Rough figures, taken from calculations and perturbed at random

We ran approximate HSE06 on the Si monovacancy with C occupying one Si site as its nearest neighbour in 3C-SiC in F-43m (remark: C_Si–v_Si can rearrange into a lower defect; v_Si can rearrange into a lower defect) and found that its complex binding energy, C_Si(0) + v_Si(-1) → C_Si–v_Si(-1) is 0.59 eV. When one Hf atom in place of a host Si atom in the first coordination shell of Sn substituting for Si in α-quartz SiO2 is calculated with approximate HSE06, the neutral complex dissociation energy is 0.38 eV. When the Sc-on-Ga substitution as a nearest neighbour of substitutional O on the N site in wurtzite GaN is calculated with approximate HSE06, the complex binding energy with E_F at mid-gap is 0.25 eV. When the Sr_Hf-Zr_Hf complex in HfO2 in Pca21 is calculated with approximate HSE06, the binding energy (attraction positive) for Sr_Hf(-2) + Zr_Hf(0) → Sr_Hf–Zr_Hf(-2) is 0.19 eV. When Re on W's site next to a vacancy of W in 2H-WSe2 is calculated with approximate HSE06, the transition level above valence band (-1/-2) is 0.56 eV. We ran approximate HSE06 on Al on Zr's site next to Ti on Hf's site in HfZrO4 in Pc (an ordered alloy) (remark: the host may rearrange around Al_Zr–Ti_Hf(+1)) and found that its reaction energy gain for Al_Zr(0) + Ti_Hf(+1) → Al_Zr–Ti_Hf(+1) is 0.25 eV. When zirconium on the aluminum site paired with zirconium substituting for aluminum in wurtzite AlN in P63mc is calculated with approximate HSE06, the equilibrium binding energy at the conduction band's bottom is 1.32 eV. When the first-neighbour pair formed by Si occupying one C site and the Mg_C substitutional defect in C in Fd-3m is calculated with approximate HSE06, the 0/-1 ionization level above the VBM is 3.91 eV. We ran approximate HSE06 on the Al_Si-H_i pair in zircon (ZrSiO4) and found that its 0/-2 level, VBM-referenced is 5 eV. When germanium replacing a lanthanum atom next to nitrogen on the oxygen site in hexagonal La2O3 is calculated with approximate HSE06 (remark: the host may rearrange around Ge_La–N_O(-2); some electrons of Ge_La–N_O(-4) may be the host's own), the location of ε(-2/-4) above the valence band edge is 4.3 eV. We ran approximate HSE06 on Y on the Zr site beside F in place of one O atom in monoclinic ZrO2 and found that its binding energy of the neutral pair is 5.08 eV. We ran approximate r2SCAN on O_Si–V_Si pair carrying total charge -1 in Si (diamond-cubic, unpaired electrons: 1) (remark: The program warned of excitonic_instability at the lowest form or on the highest hop, so an electronic state may not be the lowest; In HSE06 the form with 3 unpaired electrons is 0.09 eV lower, and its own barrier is 2.28 eV) and found that its migration barrier (in all three dimensions) is 1.87 eV. We ran approximate HSE06 on the Al vacancy beside O on the As site in cubic AlAs (remark: v_Al can rearrange into a lower defect) and found that its complex binding energy, O_As(+1) + v_Al(-2) → O_As–v_Al(-1) is 2.49 eV. We ran approximate HSE06 on the first-neighbour pair formed by F occupying one O site and Ti at a site normally held by Mg in MgO in Fm-3m (remark: at or just beyond a band edge in HSE06) and found that its transition level above valence band (0/-1) is 6.59 eV. When Sr replacing a La atom beside Ca substituting for La in rhombohedral LaAlO3 in R-3c is calculated with approximate HSE06, the binding energy associated with Ca_La(0) + Sr_La(-1) → Ca_La–Sr_La(-1) is -0.14 eV. We ran approximate HSE06 on the C_O-N_O pair in α-Al2O3 and found that its complex binding energy, C_O(-1) + N_O(-1) → C_O–N_O(-2) is -0.51 eV. We ran approximate HSE06 on the Al_Ga-S_O complex in beta-Ga2O3 in C2/m and found that its pair binding energy for a Fermi level at the conduction band's bottom is 0.33 eV. When the first-neighbour pair formed by a vacancy on the O sublattice and one Cl atom in place of a host O atom in cuprite Cu2O is calculated with approximate HSE06, the transition level for 0/-1 relative to the VBM is 1.77 eV. We ran approximate HSE06 on the O_i defect adjacent to Si occupying one N site in beta-Si3N4 (remark: Si_N–O_i can rearrange into a lower defect) and found that its -1/-3 level relative to the VBM is 4.8 eV. When interstitial F next to interstitial F in germanium is calculated with approximate HSE06, the neutral binding energy is 1.17 eV. When the O monovacancy and a vacancy on the O sublattice side by side in rutile TiO2 in P42/mnm is calculated with approximate HSE06 (remark: sensitive to the host's soft mode; v_O–v_O(+4) may not be converged), the binding energy (positive if they attract) (v_O(+2) + v_O(+2) → v_O–v_O(+4)) is 0.24 eV. We ran approximate HSE06 on Ga substituting for As adjacent to Mg at a site normally held by Ga in ZB GaAs and found that its energy of the 0/-1 transition above the valence band top is 0.76 eV. When Sc on the Ce site next to a missing O atom in fluorite CeO2 is calculated with approximate HSE06 (remark: a lower state of Sc_Ce–v_O(0) may be missing), the +1/0 level below the conduction band minimum is 0.22 eV. We ran approximate HSE06 on the nearest-neighbour pair of O substituting for S and O at a site normally held by S in 2H-MoS2 in P63/mmc and found that its reaction energy gain for O_S(0) + O_S(0) → O_S–O_S(0) is 0.46 eV. We ran approximate HSE06 on the nearest-neighbour configuration of the Si-on-B substitution and a single Mg atom replacing B in cubic BN (remark: at or just beyond a band edge in HSE06) and found that its location of ε(0/-2) above the valence band edge is 6.03 eV. We ran approximate HSE06 on an interstitial F atom adjacent to Ge on the In sublattice in bixbyite In2O3 (remark: Ge_In–F_i can rearrange into a lower defect) and found that its +1/0 ionization level above the VBM is 0.56 eV. When the Zr_Sc-H_i complex in cubic Sc2O3 in Ia-3 is calculated with approximate HSE06, the energy lowering upon pairing, Zr_Sc(+1) + H_i(+1) → Zr_Sc–H_i(+2) is 0.23 eV. When Be in place of one In atom next to a missing In atom in zinc-blende InP is calculated with approximate HSE06 (remark: Be_In–v_In(0) can rearrange into a lower defect; the host may rearrange around Be_In–v_In(0); Be_In–v_In can rearrange into a lower defect; v_In(0) can rearrange into a lower defect; the host may rearrange around v_In(0); v_In can rearrange into a lower defect), the binding energy with pair and constituents neutral is 1.54 eV. When the interstitial He atom in TiSi2 (C54) is calculated with approximate r2SCAN, the hopping barrier for long-range diffusion (in all three dimensions) is 0.03 eV.